Neural-network predictions for materials that may not exist (not simulated directly).

When a B dopant on a Si site in orthorhombic Mg<sub>2</sub>SiO<sub>4</sub> in Imma is calculated with an ML model of the study of a defect (r2SCAN, against HSE06's band edges, with one trapped carrier's self-interaction removed) (remark: further charges may be stable), the defect's formation energy in mid-gap, under the growth that favours it is 1.37 eV. When Al on Ge's site in BeGeAs2 in I-42d (in the growth that favours it most) is calculated with ML-r2SCAN with HSE06 band edges (remark: further charges may be stable), the formation energy with Fermi level in mid gap is -0.20 eV. When a Pd dopant on a P site in CoP<sub>3</sub> skutterudite (at the allowed chemical potentials that minimize its formation energy) is calculated with ML-r2SCAN with HSE06 band edges (remark: further charges may be stable), the formation energy with Fermi level in mid gap is 1.98 eV. We ran ML-r2SCAN+rVV10 with HSE06 band edges on a Ge vacancy in triclinic Ge<sub>15</sub>TcTe<sub>8</sub>Se<sub>8</sub> in P1 (at the allowed chemical potentials that minimize its formation energy) (remark: further charges may be stable) and found that its formation energy with Fermi level in mid gap is -0.06 eV. We ran ML-r2SCAN+rVV10 with HSE06 band edges on a Br vacancy in monoclinic HfTl<sub>2</sub>Br<sub>2</sub>Cl<sub>4</sub> in C2/m (at the allowed chemical potentials that minimize its formation energy) (remark: further charges may be stable) and found that its formation energy with Fermi level in mid gap is 0.52 eV. When a Hf antisite on the Ba site in triclinic Hf<sub>2</sub>Ba<sub>5</sub>S<sub>11</sub> in P-1 (at the allowed chemical potentials that minimize its formation energy) is calculated with ML-r2SCAN+rVV10 with HSE06 band edges (remark: further charges may be stable), the formation energy with Fermi level in mid gap is 2.13 eV. We ran ML-r2SCAN with HSE06 band edges on an Al dopant on a Si site in monoclinic MgBa<sub>2</sub>Si<sub>2</sub>O<sub>7</sub> (at the allowed chemical potentials that minimize its formation energy) (remark: further charges may be stable) and found that its formation energy with Fermi level in mid gap is 0.28 eV. When an interstitial F atom in orthorhombic ordered Hg<sub>0.5</sub>Zn<sub>0.5</sub>S in Pmn2<sub>1</sub> (at the allowed chemical potentials that minimize its formation energy) is calculated with ML-r2SCAN with HSE06 band edges (remark: further charges may be stable), the formation energy with Fermi level in mid gap is 0.91 eV. We ran ML-r2SCAN with HSE06 band edges on an I dopant on a Se site in monoclinic Mg<sub>6</sub>SeS<sub>5</sub> in C2/m (at the allowed chemical potentials that minimize its formation energy) (remark: further charges may be stable) and found that its formation energy with Fermi level in mid gap is 0.30 eV. We ran an ML model of the study of a defect (r2SCAN, against HSE06's band edges) on an interstitial Cl atom in monoclinic ordered CuAlTe<sub>0.5</sub>S<sub>1.5</sub> in C2 (remark: further charges may be stable) and found that its defect's formation energy in mid-gap, under the growth that favours it is 2.86 eV. We ran ML-r2SCAN+rVV10 with HSE06 band edges on a Hf dopant on a Sb site in monoclinic Sb<sub>2</sub>Se<sub>3</sub> in C2/m (at the allowed chemical potentials that minimize its formation energy) (remark: further charges may be stable) and found that its formation energy with Fermi level in mid gap is 0.52 eV. When an interstitial H atom in rhombohedral IrF<sub>3</sub> in R-3c (at the allowed chemical potentials that minimize its formation energy) is calculated with ML-r2SCAN with HSE06 band edges (remark: further charges may be stable), the formation energy with Fermi level in mid gap is 2.26 eV.